ML-DFT-r2SCAN predicts that Be2Zn2Si3SnSb8 (space group P2_1) has a B0 of 56 GPa.
ML-r2SCAN+rVV10 with HSE06 band edges predicts that a P4_2/nmc HgI2(001)/I-42d CuInSe2(101) junction has a barrier height for holes going from the film to the substrate of -0.78 eV.
ML-r2SCAN+rVV10 with HSE06 band edges gives a P2/c GdTaO4(001)/Pm-3m SrTiO3(100) junction, lattice match 2 (remark: 4f levels left out) a barrier height for holes going from the film to the substrate of -0.90 eV.
ML-HSE06 + spin-orbit coupling gives the junction between GaAs1−xSbx (x = 0.625) and InP grown on GaAs(110) (remark: this method failed a lab check) a barrier height for electrons going from the first layer to the second layer of -0.11 eV.